interface between Pd$_{3}$Mo and a-ZrO$_{2}$ / ML-DFT-r2SCAN (remark: a learned potential made the glass; this method failed a lab check) / effective work function 4.6 eV
amorphous Al89Ba11 oxide / ML-r2SCAN+rVV10 (remark: a learned potential made the glass) / density 3.5 g/cm³